Surrogate-model predictions:

Q: What does ML-r²SCAN with HSE06's shift give for amorphous 78.8SiO$_2$·15.2La$_2$O$_3$·6.1B$_2$O$_3$ (remark: a learned potential made the glass; this method failed a lab check)?
A: The predicted Tauc gap is 6.57 eV.

Task: estimate the ML-r²SCAN with HSE06's shift result for amorphous 48.1Ta$_2$O$_5$·51.9WO$_3$ (remark: a learned potential made the glass; this method failed a lab check).
Answer: predicted Tauc gap 4.15 eV

Q: What does ML-r2SCAN meta-GGA give for Ag2Bi2O2SeS in P4mm?
A: The shear modulus μ is 31.9 GPa.

Q: What does ML-r2SCAN meta-GGA give for a dilute Ge solute in Mo in Im-3m?
A: The heat of solution with respect to the pure elemental solute is -0.04 eV.

Q: What does ML-r²SCAN+U give for Ca2MnAsO6 in P21/m?
A: The valence-band hole effective mass is 2.91 m_0.

Task: estimate the ML-r2SCAN meta-GGA result for Sr$_8$Sc$_3$Mn$_2$In$_3$Ga$_2$ in Amm2.
Answer: incompressibility 30.0 GPa

Q: What does ML-r2SCAN meta-GGA give for Cr$_4$SiTe$_8$ in R$\bar{3}$m (remark: without LO-TO splitting)?
A: The highest Γ-point phonon frequency is 256 cm-1.

Task: estimate the ML-r2SCAN meta-GGA result for Rb$_3$Si(HF$_2$)F$_6$ in C2/c.
Answer: valence-band hole effective mass 25.3 m_0